Read every value below as a machine-learned estimate of what the stated method would give, not as a calculation or measurement. Some random noise has been added.

Note that the ML-predicted HSE06 neutral-pair binding energy for Si (Fd-3m) with the F interstitial sitting right next to the F interstitial is 1.1 eV.
The ML-predicted HSE06 functional places the neutral-pair binding energy (positive when the pair is more stable than its separate neutral parts) for a defect pair in SiGe with Mg on the Si sublattice next to Pd substituting for Si at 0.0 eV.
In the ML-predicted HSE06 description of germanium containing the Ti_i defect attached to a complex of one vacancy and two Sb on adjoining lattice sites (remark: all defects neutral), the interstitial trapping energy is about 2.0 eV.
In this work, the defect binding energy (pair and separate parts all uncharged, positive means bound) for the nearest-neighbour configuration of substitutional C on the Se site and one Sc atom in an interstitial position in bulk 2H-WSe2 at the ML-predicted HSE06 level is 2.43 eV.
System: the nearest-neighbour pair of the Al vacancy and Fe substituting for Al in rhombohedral LaAlO3; functional: ML-predicted HSE06; neutral-state binding energy: about 0.5 eV.
With the ML-predicted r2SCAN+rVV10 functional, the work of separation for TiN(001) on WSi2(001) (molybdenum disilicide structure) with an amount of F equivalent to 0.40 ML between them (remark: this method has passed no lab check, and failed one on pairs that react) works out to 0.54 J/m².
The ML-predicted r2SCAN result for the segregation energy (final minus initial energy as the dopant leaves the semiconductor interior for the best interface site) of the Rh3Se8/Si(001) heterointerface hosting N substituting for Si (remark: an idealized interface) is -2.30 eV.
Estimated neutral complex binding energy for the first-neighbour pair formed by one P atom in place of a host Al atom and the O-on-N substitution in AlN (P63mc) (ML-predicted HSE06): 0.3 eV.
The ML-predicted r2SCAN data give the work of separation after relaxation for NiAl(110) in contact with YOF(0001) (rhombohedral oxyfluoride structure) across an interface containing O at 12.1 atoms per nm² (remark: not checked against measurements) as 0.3 J/m2.
Within ML-predicted HSE06, the neutral complex binding energy for the nearest-neighbour configuration of the Cr-on-Si substitution and one As atom in place of a host O atom in SiO2 comes to about 2.7 eV.
Q: What is the ML-predicted r2SCAN+rVV10 relaxed separation work (lower of the values for leaving the impurity on the film or on the substrate) for Ba(110) on Zr-ended ZrB2(0001) (aluminium diboride structure) with 7.7 atoms/nm² of Zr where the two meet (remark: this method has passed no lab check, and failed one on pairs that react)? A: 1.4 J/m2.
The ML-predicted HSE06 value of the pair stabilization energy (energy saved by combining two neutral defects into a neutral complex) for substitutional Ru on the Si site immediately neighbouring a substitutional In atom in Si is 0.2 eV.
Question: For Au at an interstitial site trapped by a vacancy whose nearest neighbours include two Sn in Si, what is the trap binding energy (last interstitial only, all species neutral, positive if trapped) in ML-predicted HSE06? Answer: about 3.98 eV.
Q: What is the ML-predicted HSE06 neutral binding energy (referenced to the two isolated neutral defects, positive if pairing is favoured) for the H-on-Si substitution next to a single Nb interstitial in Si? A: about 3.1 eV.
The ML-predicted HSE06 functional places the pair binding energy for LaAlO3 containing an interstitial Cu atom and Hf occupying one La site as nearest neighbours (remark: all defects neutral) at 2.0 eV.
In ML-predicted r2SCAN+rVV10, the work of adhesion (energy per area to part the interface into relaxed surfaces, leaving the impurity where the energy is lower) associated with the Ba(110)/β-NaFeO2-type MgSiN2(100) interface with Cl at a coverage of 2.17 ML (remark: this method failed its lab check) is 0.3 J/m2.
Result for TiN(001) on NiSi2(110) (fluorite structure) with 6.1e14 N atoms per square centimetre where the two meet (remark: not checked against measurements), ML-predicted r2SCAN level, work of adhesion (energy per area to part the interface into relaxed surfaces, leaving the impurity where the energy is lower): 1.1 J/m2.
